Surrogate-model predictions

1. HfO2 (Pca21), C on O's site next to P on Hf's site: ML-HSE06 Eb (neutral pair from neutral constituents, isolated defects minus complex) 3.52 eV